Machine-learning estimates, not calculations

R-3m Bi2Te2S (0001) grown on R-3m Ge4As2Te7 (0001) was studied in estimated r2SCAN+rVV10, where its work of separation equals 0.32 J/m². Within estimated r2SCAN+rVV10, Pm-3m AuZn (111) grown on Fm-3m KF (100) (remark: this method failed a lab check: work of separation) is found to have a work of separation of 0.52 J/m². Within estimated r2SCAN+rVV10, Im-3m Mo(110) on Im-3m Cs(100) is found to have a work of separation of 1.08 J/m². Within estimated r2SCAN+rVV10, Pnnm CuSe2(001) on P63mc AlN(10-10) (remark: this method failed a lab check: work of separation) is found to have a work of separation of 1.46 J/m². Im-3m V (100) grown on Pnma CoB (001) was studied in estimated r2SCAN+rVV10, where its work of separation equals 5.38 J/m². Within estimated r2SCAN+rVV10, I-42d ZnGeP2(100) on P2/c NiWO4(120) is found to have a work of separation of 0.91 J/m². Within estimated r2SCAN+rVV10, the Mo (110)/antifluorite-structured Li2O (111) interface (remark: this method failed a lab check: a work of adhesion's change between two substrates) is found to have a work of separation of 0.81 J/m². Within estimated r2SCAN+rVV10, Pmn2_1 Ag3AsS4 (010) grown on I4_1/a CaWO4 (112) is found to have a work of separation of 0.52 J/m². I4/mmm Gd2BiO2 (001) grown on P-3m1 MgAl2C2 (10-11) was studied in estimated r2SCAN+rVV10 (remark: this method failed a lab check: work of separation), where its work of separation equals 1.43 J/m². Within estimated r2SCAN+rVV10, Cmcm ScGe2 (021) grown on Fm-3m Rh (100) is found to have a work of separation of 4.42 J/m². Within estimated r2SCAN+rVV10, Pnma ZrGe (110) grown on I4/mcm Mo2B (001) is found to have a work of separation of 3.65 J/m². Within estimated r2SCAN+rVV10, the Ba (110)/TiSi2 (010) (C49 type) interface (remark: this method has passed no lab check, and failed one on pairs that react) is found to have a work of separation of 1.83 J/m².